Machine-learning estimates, not calculations

crystal  space group  case  method  reaction energy gain for Mg_Hf(-2) + Ni_i(+1) → Mg_Hf–Ni_i(-1) [eV]
HfO2  Pca21  extra, interstitial Ni atom beside Mg at a Hf site  ML-HSE06  1.11